About these data: all values are estimated by a machine-learned model of the named method and are neither calculated nor measured. Some random noise has been added.

As for the Pt_Al substitutional defect and vanadium at a site normally held by Al side by side in wurtzite AlN, the neutral-state binding energy with estimated HSE06 comes out at 1.20 eV.
Next is a single Bi atom replacing Be adjacent to the V_Be defect in BeO, where estimated HSE06 puts the binding energy (separated minus paired, all defects neutral) at 7.28 eV.
For a system consisting of Cr occupying one Zn site and Cl substituting for Te in adjacent positions in the zinc-blende ZnTe lattice, the estimated HSE06 binding energy (drop in energy from two distant neutral defects to one neutral pair) is about 0.5 eV.
Within estimated HSE06, the binding energy for the Ti_i defect paired with the Fe_i defect at nearest-neighbour distance in TiO2 (I41/amd) (remark: all defects neutral) comes to about -0.1 eV.
With estimated HSE06, the neutral binding energy (referenced to the two isolated neutral defects, positive if pairing is favoured) for one Mo atom in an interstitial position and Na substituting for B on neighbouring sites in zinc-blende BAs is 3.4 eV.
According to estimated HSE06, the association energy (energy released on pairing, with all species neutral) for BN (P63/mmc) containing substitutional Sb on the N site and Zn at an interstitial site as nearest neighbours equals 1.3 eV.
Applied to the first-neighbour pair formed by a single Pd interstitial and an interstitial Co atom in SrTiO3, estimated HSE06 gives the association energy (energy released on pairing, with all species neutral) as about 0.9 eV.
For the defect-defect binding energy for S on the O sublattice as a nearest neighbour of a single Ni interstitial in rutile GeO2 (remark: all defects neutral), the estimated HSE06 value is 0.8 eV.
When the Mo-on-Al substitution and the C_i defect side by side in Al2O3 (C2/m) (remark: all defects neutral) is treated with estimated HSE06, the pair binding energy is about 2.6 eV.
For interstitial Cr paired with the Au_i defect at nearest-neighbour distance in GeO2 (P3121), we find the estimated HSE06 pair binding energy (neutral charge states, negative if unbound) to be 2.4 eV.
Within the estimated HSE06 approximation, the binding energy (drop in energy from two distant neutral defects to one neutral pair) for the nearest-neighbour pair of a vacancy on the N sublattice and the La-on-Si substitution in β-Si3N4 takes the value 5.6 eV.
